Output of a DFT surrogate for materials that may not exist (not first-principles results):

We ran ML-r2SCAN+rVV10 with HSE06 band edges on Fm-3m NdTe(100) on Fd-3m Ge(100) (remark: this method failed a lab check; 4f levels left out) and found that its barrier height ΦBn is 0.70 eV.
We ran ML-r2SCAN+rVV10 with HSE06 band edges on the Ti₃Al (101̄0) [P6₃/mmc]/YAlO₃ (001) [Pnma] interface (remark: this method failed a lab check) and found that its barrier height ΦBn is 2.81 eV.